Surrogate-model predictions

Compound & Functional & Remark & Interfacial work of separation [J/m²] \\
\hline
KO(010) (Cmce) with a TaNi2(001) (I4/mmm) overlayer & surrogate r2SCAN+rVV10 & this method failed a lab check: work of separation & 0.82 \\
CaPtO3(010) (Cmcm) with a HfO2(100) (P4_2/nmc) overlayer & surrogate r2SCAN+rVV10 & - & 1.23 \\
Ta2B(001) (I4/mcm) with a Na(110) (Im-3m) overlayer & surrogate r2SCAN+rVV10 & - & 1.42 \\
K2PdCl6(100) (Fm-3m) with a TiRu(100) (Pm-3m) overlayer & surrogate r2SCAN+rVV10 & this method failed a lab check: work of separation & 1.19 \\